amorphous Ta83Zr17 oxide
functional: ML-r2SCAN+rVV10
remark: a learned potential made the glass
E: 97 GPa

NiSb2–CdSe(10-10) interface
functional: ML-r²SCAN
interfacial energy: 0.76 J m⁻²

Se-Zr-Ga glass (32 at.% Zr and 22 at.% Ga, balance Se)
functional: ML-r2SCAN+rVV10
remark: a learned potential made the glass
E: 61 GPa

KF in Fm-3m, cubic
functional: ML-r2SCAN and r2SCAN+rVV10
low-frequency dielectric constant: 5.29

Yb3Si5–CdTe(001) interface
functional: ML-r2SCAN with HSE06 band edges
remark: this method failed a lab check
electron injection barrier: 0.00 eV

TiSe2/MoS2 monolayer
functional: ML-r2SCAN+rVV10
work of adhesion W_adh for rigid separation: 0.28 J m⁻²

AgScSnSe2O2 in Imm2, orthorhombic
functional: ML-HSE06
ε_inf: 6.84

Ge/ZnS0.375Se0.25Te0.375 heterojunction (substrate: ZnS(001))
functional: ML-HSE06+SOC
remark: this method failed a lab check
ΔEc (ZnS0.375Se0.25Te0.375 relative to Ge): 0.21 eV

PdTe(10-10) [P63/mmc] covered by Mo2N(001) [I41/amd]
functional: ML-r2SCAN+rVV10
remark: this method failed a lab check
separation work: 2.02 J m⁻²

Tb8Sc4Sn3S24 in R3c, rhombohedral
functional: ML-r²SCAN
modulus of rigidity: 28.5 GPa

Sc2Te3 in Fddd, orthorhombic, tellurium vacancy diffusion, ion charge: -2, path: the easiest
functional: ML-r2SCAN on a learned potential's paths
migration barrier: 1.69 eV

Ba2OS(001) surface in Pmmn, orthorhombic
functional: ML-r²SCAN
ionization potential: 3.71 eV

BaGa4O7 in Pmn21, orthorhombic, gallium on the oxygen site, at the chemical potential limit most favorable to the defect
functional: ML-r2SCAN with HSE06 band edges
remark: further charges may be stable
formation energy with the Fermi level at midgap: 1.27 eV

CsIr5Se8 in R-3m, rhombohedral
functional: ML-HSE06
predicted VBM–CBM gap: 1.41 eV

HfSiBON glass (19 at.% Hf, 12.7 at.% Si, 7.9 at.% B, 30.8 at.% O and 29.6 at.% N)
functional: ML-r2SCAN+rVV10
remark: a learned potential made the glass
mass density: 6.50 g cm⁻³

ZrCr2–BAs(001) interface
functional: ML-r²SCAN
interfacial energy: 0.26 J m⁻²